Machine-learning estimates, not calculations

body-centered cubic Mo(110) covered by tetragonal CoPt(100) by ML-predicted r2SCAN+rVV10 => separation work 4.9 J/m²
orthorhombic Te$_2$SO$_7$(010) covered by hexagonal BaAg$_5$(10$\bar{1}$0) by ML-predicted r2SCAN+rVV10 (remark: this method failed a lab check: work of separation) => separation work 0.8 J/m²
CsCl-type PrMg(111) covered by TiSi$_2$(010) (Fddd) by ML-predicted r2SCAN+rVV10 => separation work 2.6 J/m²
P-3m1 Ba3MgNb2O9(0001) on R-3c InF3(01-12) by ML-predicted r2SCAN+rVV10 => separation work 0.9 J/m²